Estimates, from a fitted model

ML-estimated thermal conductivity [W/(m K)]:
NbVS<sub>2</sub>: 15
CeAl<sub>5</sub>: 23
Y<sub>2</sub>Ti<sub>4</sub>O<sub>11</sub>: 2.9
Gd<sub>3</sub>Ga<sub>5</sub>Ge<sub>3</sub>Pb<sub>9</sub>O<sub>27</sub>: 1.2
CeLaNi7: 6.7
BiCsMg (P4/nmm): 1.9
Cd<sub>0.22</sub>Hg<sub>0.78</sub>Se: 0.9
Ca6GaP5: 2.2